Surrogate-model predictions

ML-predicted r2SCAN+rVV10 gives Imm2 Cu2GeTe3(010) on Cmcm NaAlF4(010) (remark: this method failed a lab check: work of separation) a work of separation of 0.18 J/m².
ML-predicted r2SCAN+rVV10 predicts that tetragonal Ti5Si4(001) on top of cubic Rb2PtCl6(110) (remark: this method failed a lab check: work of separation) has a work of separation of 1.56 J/m².
ML-predicted r2SCAN+rVV10 predicts that orthorhombic CoGe2(110) on top of hexagonal Pm(0001) has a work of separation of 3.37 J/m².
ML-predicted r2SCAN+rVV10 gives tetragonal Hf3Ge2(100) on top of cubic YZn(100) a work of separation of 3.21 J/m².
ML-predicted r2SCAN+rVV10 predicts that tetragonal Ta3B2(110) on top of tetragonal Ta2Ni(110) has a work of separation of 5.53 J/m².
ML-predicted r2SCAN+rVV10 predicts that β-Co(110) on top of B2 PrHg(110) has a work of separation of 3.08 J/m².
ML-predicted r2SCAN+rVV10 predicts that Pnma PdGe(101) on Im-3m Cr(111) has a work of separation of 3.68 J/m².
ML-predicted r2SCAN+rVV10 predicts that Fm-3m Au(111) on P-3m1 BaMg2Bi2(0001) (remark: this method failed a lab check: work of separation) has a work of separation of 1.36 J/m².
ML-predicted r2SCAN+rVV10 gives Pb(001)/Pd2Si(11−21) (remark: this method has passed no lab check, and failed one on pairs that react) a work of separation of 1.49 J/m².
ML-predicted r2SCAN+rVV10 predicts that hexagonal Ta4AlC3(0001) on top of trigonal Mg3Nb6O11(0001) (remark: this method failed a lab check: work of separation) has a work of separation of 1.6 J/m².
ML-predicted r2SCAN+rVV10 predicts that chalcopyrite CuInTe2(001) on top of GaSe(0001) (P63/mmc) has a work of separation of 0.18 J/m².
ML-predicted r2SCAN+rVV10 predicts that WC-type ZrTe(11-20) on top of rhombohedral MgAl2Se4(0001) (remark: this method failed a lab check: work of separation) has a work of separation of 0.34 J/m².
ML-predicted r2SCAN+rVV10 gives Fm-3m RbF(100) on I-42m Cu2ZnGeSe4(101) a work of separation of 0.24 J/m².
ML-predicted r2SCAN+rVV10 predicts that P-3m1 Nd2O2S(0001) on F-43m CdTe(100) has a work of separation of 0.41 J/m².
ML-predicted r2SCAN+rVV10 gives orthorhombic VB(010) on top of cubic CaS(100) (remark: this method failed a lab check: work of separation) a work of separation of 1.18 J/m².
ML-predicted r2SCAN+rVV10 predicts that orthorhombic Ru2Si(001) on top of hexagonal YCu5(10-10) has a work of separation of 3.36 J/m².
ML-predicted r2SCAN+rVV10 gives hexagonal Tc(0001) on top of orthorhombic CaTi2O4(021) a work of separation of 3.2 J/m².
ML-predicted r2SCAN+rVV10 gives P63/mcm Zr5Si3(10-10) on Fm-3m Al(111) a work of separation of 3.28 J/m².
ML-predicted r2SCAN+rVV10 gives γ-Ni(110) on top of trigonal CaMg2Bi2(10-11) (remark: this method failed a lab check: work of separation) a work of separation of 1.9 J/m².
ML-predicted r2SCAN+rVV10 predicts that orthorhombic BaZnOS(110) on top of monoclinic CuNbO3(110) has a work of separation of 1.33 J/m².
ML-predicted r2SCAN+rVV10 predicts that cubic CoGa(111) on top of γ-Ni(110) has a work of separation of 4.67 J/m².
ML-predicted r2SCAN+rVV10 predicts that hexagonal Ti(0001) on top of tetragonal TaO2(100) has a work of separation of 4.27 J/m².
ML-predicted r2SCAN+rVV10 gives tetragonal TiSb2(110) on top of tetragonal InPS4(100) (remark: this method failed a lab check: work of separation) a work of separation of 1.16 J/m².
ML-predicted r2SCAN+rVV10 predicts that scheelite-type CaZnF4(001) on top of cubic antiperovskite K3OI(100) has a work of separation of 1.65 J/m².
ML-predicted r2SCAN+rVV10 gives cubic MgAu(100) on top of hexagonal Ti(10-10) a work of separation of 3.25 J/m².
ML-predicted r2SCAN+rVV10 gives trigonal TiSe2(0001) on top of orthorhombic AlGaN2(010) [wurtzite (10-10)] (remark: this method failed a lab check: work of separation) a work of separation of 0.5 J/m².
ML-predicted r2SCAN+rVV10 predicts that tetragonal Sr2Nb5O9(001) on top of tetragonal CuAl2(110) has a work of separation of 1.6 J/m².
ML-predicted r2SCAN+rVV10 predicts that Fm-3m ZrO2(110) on Fm-3m NaBr(110) has a work of separation of 0.52 J/m².
ML-predicted r2SCAN+rVV10 predicts that CuAu(101)/tetragonal zirconia-type ZrO2(101) (remark: this method failed a lab check: a work of adhesion's change between two substrates) has a work of separation of 0.82 J/m².
ML-predicted r2SCAN+rVV10 gives Ima2 Ba2In2O5(100) on Pm-3m BaZrO3(100) a work of separation of 1.92 J/m².
ML-predicted r2SCAN+rVV10 predicts that monoclinic ZnAs2(100) on top of tetragonal BiOCl(001) has a work of separation of 0.34 J/m².
ML-predicted r2SCAN+rVV10 gives cubic CoAl(110) on top of Pu2C3-type Y2C3(100) a work of separation of 2.32 J/m².